# A fitted model's guesses for possibly hypothetical materials

1. a-AlPBYOx (Al:P:B:Y = 51:25:14:10): ML-r2SCAN (remark: a learned potential made the glass) static dielectric constant 6.80
2. a-TaTiNbOx (Ta:Ti:Nb = 45:28:27): ML-r2SCAN (remark: a learned potential made the glass) static dielectric constant 22.7
3. a-Si-Y-O-N (cation ratio Si:Y = 90:10, N/(N+O) = 0.12): ML-r2SCAN (remark: a learned potential made the glass) static dielectric constant 5.43
4. a-SiBZrOx (Si:B:Zr = 53:43:4): ML-r2SCAN (remark: a learned potential made the glass) static dielectric constant 3.91
5. a-SnMgZnAlOx (Sn:Mg:Zn:Al = 48:23:15:14): ML-r2SCAN (remark: a learned potential made the glass) static dielectric constant 13.1
6. amorphous Si74Fe18Al8 oxynitride with 20% N: ML-r2SCAN (remark: a learned potential made the glass) static dielectric constant 5.96
7. a-Ga–As–Se (40 at.% Ga, 11 at.% As and 49 at.% Se): ML-r2SCAN (remark: a learned potential made the glass) static dielectric constant 12.3
8. amorphous Pb56Bi27Se17 oxide: ML-r2SCAN (remark: a learned potential made the glass) static dielectric constant 18.8